hexagonal Ba3K2ZnPb3 (P63/mcm, no. 193); ML-DFT (r2SCAN); predicted VBM–CBM gap 0.00 eV
cubic Li4VF7 (F-43m, no. 216); ML-r2SCAN+U; predicted VBM–CBM gap 1.98 eV
orthorhombic Ag2AuZn (Pmm2, no. 25); ML-DFT (r2SCAN); predicted VBM–CBM gap 0.00 eV
LiSi3O (Cmcm); ML-DFT (r2SCAN); predicted VBM–CBM gap 0.62 eV